Learned estimates of DFT results for possibly hypothetical materials (not first-principles results).

Formula; Space group; Case; Theory; Remark; Result
orthorhombic Ni5GeP2; Immm; neutral P vacancy defect, under phosphorus-rich conditions; ML-r²SCAN+rVV10; -; energy of formation 1.90 eV
orthorhombic LaGe3N5; P212121; -; ML-r2SCAN; -; bulk modulus 137 GPa
Ta3Sn/4H-SiC(0001); -; -; ML-r²SCAN with HSE06 band edges; this method failed a lab check; Ec − EF at the interface 0.85 eV
Pnma SrTa2O6(101) on P-3m1 La2O3(0001); -; -; ML-r²SCAN+rVV10; this method failed a lab check; ideal work of separation 1.19 J/m²
hexagonal RaNb2O6; P63/mcm; -; ML-r2SCAN; -; bulk modulus 93 GPa
monoclinic LaNi4C4; Cm; -; ML-r2SCAN; -; enthalpy of formation -0.10 eV/atom
Ga2S3; C2221; -; ML-r2SCAN; -; electronic part of the relative permittivity at the r²SCAN level 5.48
Sn4As2Se; C2/m; -; ML-r²SCAN+rVV10; -; estimated energy band gap 0.00 eV
BeMgGe2As4; I-4; (100) surface; ML-r2SCAN; -; surface formation energy 0.79 J/m²
(01-1) triclinic LiMg7(O2)8 surface; P1; -; ML-r2SCAN; -; surface formation energy 0.71 J/m²
Sc4Ru3Sb; P21; -; ML-PBEsol; -; estimated energy band gap 0.00 eV
Fe3Co4In; P4/mmm; -; ML-r2SCAN; -; bulk modulus 183 GPa